Formula & Space group & Method & Work function Φ [eV] \\
\hline
FePd5 (10-10) surface & P-62m, #189 & ML-r²SCAN & 4.81 \\